Task: estimate the ML-DFT (r2SCAN) result for Cu6Ga5Ge [Cmmm].
Answer: minimum plasma frequency 7.24 eV

Task: estimate the ML-DFT (r2SCAN) result for Mg6Ga5Sn [Cmmm].
Answer: minimum plasma frequency 8.14 eV

Q: What does ML-r2SCAN+rVV10 give for La8P3Te4Se [R-3m]?
A: The minimum plasma frequency is 2.06 eV.

Q: What does ML-DFT (r2SCAN) give for ZnAg4Sb [P6_322]?
A: The minimum plasma frequency is 5.03 eV.

Q: What does ML-DFT (r2SCAN) give for FeCuZn [Cmme]?
A: The minimum plasma frequency is 4.82 eV.

Q: What does ML-r2SCAN+rVV10 give for La6Sn2PSe3 [P-4m2]?
A: The minimum plasma frequency is 2.29 eV.

Task: estimate the ML-DFT (r2SCAN) result for La2Rh2Ge [Immm].
Answer: minimum plasma frequency 2.74 eV

Q: What does ML-DFT (r2SCAN) give for MgPoLaO6 [P-31c]?
A: The minimum plasma frequency is 0.96 eV.

Task: estimate the ML-DFT (r2SCAN) result for AlSi5Ga6 [Immm].
Answer: minimum plasma frequency 4.17 eV

Q: What does ML-DFT (r2SCAN) give for NbWMo14 [P4/mmm]?
A: The minimum plasma frequency is 7.36 eV.

Q: What does ML-r2SCAN+rVV10 give for La6Ge5Bi3S4 [C2/m]?
A: The minimum plasma frequency is 0.72 eV.

Task: estimate the ML-DFT (r2SCAN) result for FeIr3Pt5 [P-3m1].
Answer: minimum plasma frequency 3.22 eV

Q: What does ML-DFT (r2SCAN) give for Ba6Zn2In [Fmmm]?
A: The minimum plasma frequency is 2.27 eV.

Q: What does ML-r2SCAN+rVV10 give for Si3Sn4Te8Se4 [R-3m]?
A: The minimum plasma frequency is 1.35 eV.

Task: estimate the ML-r2SCAN+rVV10 result for Sr2TaBiN [P4/mmm].
Answer: minimum plasma frequency 2.14 eV

Task: estimate the ML-DFT (r2SCAN) result for YZn2Ge2 [P4/nmm].
Answer: minimum plasma frequency 2.10 eV